GaAsP (12.5% P)/AlAsP (18.75% P) heterojunction, strained to GaAs (001); ML-HSE06 with spin–orbit coupling (remark: this method failed a lab check); barrier height for holes going from GaAs₀.₈₇₅P₀.₁₂₅ to AlAs₀.₈₁₂₅P₀.₁₈₇₅ 0.62 eV
GaAsSb (75% Sb)/GaPSb (43.75% Sb) heterojunction, strained to Si₀.₅Ge₀.₅ (001); ML-HSE06 with spin–orbit coupling (remark: this method failed a lab check); barrier height for holes going from GaAs₀.₂₅Sb₀.₇₅ to GaP₀.₅₆₂₅Sb₀.₄₃₇₅ 0.57 eV
Zn0.1875Cd0.8125Se/Zn0.875Cd0.125S0.5Te0.5 on InP(110); ML-HSE06 with spin–orbit coupling (remark: this method failed a lab check); barrier height for holes going from Zn₀.₁₈₇₅Cd₀.₈₁₂₅Se to Zn₀.₈₇₅Cd₀.₁₂₅S₀.₅Te₀.₅ -0.34 eV
AlGaAs (37.5% Al)/GaP heterojunction, strained to Ge (110); ML-HSE06 with spin–orbit coupling (remark: this method failed a lab check); barrier height for holes going from Al₀.₃₇₅Ga₀.₆₂₅As to GaP 0.12 eV
Hg0.0625Zn0.9375Se/MgSe on AlAs(001); ML-HSE06 with spin–orbit coupling (remark: this method failed a lab check); barrier height for holes going from Hg₀.₀₆₂₅Zn₀.₉₃₇₅Se to MgSe 0.85 eV
InGaP (50% In)/AlGaAs (68.75% Al) heterojunction, strained to In₀.₀₆₂₅Ga₀.₉₃₇₅As (001); ML-HSE06 with spin–orbit coupling (remark: this method failed a lab check); barrier height for holes going from In₀.₅Ga₀.₅P to Al₀.₆₈₇₅Ga₀.₃₁₂₅As -0.09 eV
In0.125Ga0.875As/In0.5Al0.5As on In0.25Ga0.75As(001); ML-HSE06 with spin–orbit coupling (remark: this method failed a lab check); barrier height for holes going from In₀.₁₂₅Ga₀.₈₇₅As to In₀.₅Al₀.₅As 0.23 eV
Cd₀.₇₅Mg₀.₂₅S₀.₃₁₂₅Se₀.₆₂₅Te₀.₀₆₂₅/InAlAs (6.25% In) heterojunction, strained to GaSb (001); ML-HSE06 with spin–orbit coupling (remark: this method failed a lab check); barrier height for holes going from Cd₀.₇₅Mg₀.₂₅S₀.₃₁₂₅Se₀.₆₂₅Te₀.₀₆₂₅ to In₀.₀₆₂₅Al₀.₉₃₇₅As -0.85 eV
GaAsSb (93.75% Sb)/InP heterojunction, strained to In₀.₅₆₂₅Al₀.₄₃₇₅P (001); ML-HSE06 with spin–orbit coupling (remark: this method failed a lab check); barrier height for holes going from GaAs₀.₀₆₂₅Sb₀.₉₃₇₅ to InP 1.35 eV
ZnSeTe (62.5% Te)/InGaP (93.75% In) heterojunction, strained to AlP₀.₃₁₂₅Sb₀.₆₈₇₅ (110); ML-HSE06 with spin–orbit coupling (remark: this method failed a lab check); barrier height for holes going from ZnSe₀.₃₇₅Te₀.₆₂₅ to In₀.₉₃₇₅Ga₀.₀₆₂₅P 0.11 eV
InPSb (56.25% Sb)/AlAsSb (87.5% Sb) heterojunction, strained to In₀.₅₆₂₅Ga₀.₄₃₇₅Sb (001); ML-HSE06 with spin–orbit coupling (remark: this method failed a lab check); barrier height for holes going from InP₀.₄₃₇₅Sb₀.₅₆₂₅ to AlAs₀.₁₂₅Sb₀.₈₇₅ 0.07 eV
InAsSb (6.25% Sb)/InAlP (68.75% In) heterojunction, strained to InP (001); ML-HSE06 with spin–orbit coupling (remark: this method failed a lab check); barrier height for holes going from InAs₀.₉₃₇₅Sb₀.₀₆₂₅ to In₀.₆₈₇₅Al₀.₃₁₂₅P 0.73 eV
SiGe (40.625% Ge)/SiGe (71.875% Ge) heterojunction, strained to Si₀.₈₇₅Ge₀.₁₂₅ (001); ML-HSE06 with spin–orbit coupling (remark: this method failed a lab check); barrier height for holes going from Si₀.₅₉₃₇₅Ge₀.₄₀₆₂₅ to Si₀.₂₈₁₂₅Ge₀.₇₁₈₇₅ -0.33 eV
In₀.₂₅Ga₀.₇₅As₀.₃₁₂₅P₀.₆₈₇₅/GaAs heterojunction, strained to AlAs (001); ML-HSE06 with spin–orbit coupling (remark: this method failed a lab check); barrier height for holes going from In₀.₂₅Ga₀.₇₅As₀.₃₁₂₅P₀.₆₈₇₅ to GaAs -0.25 eV
Al0.375Ga0.625N/In0.25Al0.75N on AlN(0001); ML-HSE06 with spin–orbit coupling (remark: this method failed a lab check); barrier height for holes going from Al₀.₃₇₅Ga₀.₆₂₅N to In₀.₂₅Al₀.₇₅N -0.19 eV
ZnCdSe (56.25% Zn)/InP heterojunction, strained to InP (001); ML-HSE06 with spin–orbit coupling (remark: this method failed a lab check); barrier height for holes going from Zn₀.₅₆₂₅Cd₀.₄₃₇₅Se to InP -0.35 eV